{"formula": "ordered K₀.₅Na₀.₅NiHF₂", "sg": "P4/mmm", "xc": "ML-HSE06", "estimated band-gap energy [eV]": 4.74}